Surrogate-model predictions

Pm-3m LuMg(100) on Pm-3m SrMg(110)
functional: ML-r2SCAN+rVV10
separation work: 1.55 J/m²

Si (110)/Ag2O (110)
functional: ML-r2SCAN+rVV10
separation work: 3.71 J/m²

LiGa (111)/Co2MnSn (111)
functional: ML-r2SCAN+rVV10
separation work: 2.82 J/m²

PtGe2 (101)/NdS (100)
functional: ML-r2SCAN+rVV10
separation work: 1.63 J/m²

Pm-3m Ti3InN(100) on P63/mmc VP(10-10)
functional: ML-r2SCAN+rVV10
separation work: 3.06 J/m²

Cmcm YGe(010) on Fm-3m AgBr(110)
functional: ML-r2SCAN+rVV10
remark: this method failed a lab check: work of separation
separation work: 1.43 J/m²

TiW (100) [bcc (100)]/Ba4As2O (001)
functional: ML-r2SCAN+rVV10
remark: this method failed a lab check: work of separation
separation work: 1.38 J/m²

Cmce Ga(111) on Fd-3m ScNi2(110)
functional: ML-r2SCAN+rVV10
separation work: 3.58 J/m²

TiSe2 (0001)/Mo2B (101)
functional: ML-r2SCAN+rVV10
separation work: 1.89 J/m²

Pm-3m LaSn3(111) on P63/mmc Ru(10-10)
functional: ML-r2SCAN+rVV10
separation work: 3.28 J/m²

fcc Co (111)/RuO2 (100)
functional: ML-r2SCAN+rVV10
separation work: 3.08 J/m²

HgCdTe2 (001) [zincblende (100)]/TaON (11-1)
functional: ML-r2SCAN+rVV10
separation work: 0.42 J/m²

LaZn5 (10-10)/InTe (100)
functional: ML-r2SCAN+rVV10
separation work: 1.57 J/m²

YGa2 (11-20)/PdCoO2 (01-12)
functional: ML-r2SCAN+rVV10
separation work: 2.53 J/m²

LaRh2 (111)/TbMg (110)
functional: ML-r2SCAN+rVV10
separation work: 2.15 J/m²

Pm-3m LuPd(110) on R-3m SrCN2(11-20)
functional: ML-r2SCAN+rVV10
remark: this method failed a lab check: work of separation
separation work: 1.16 J/m²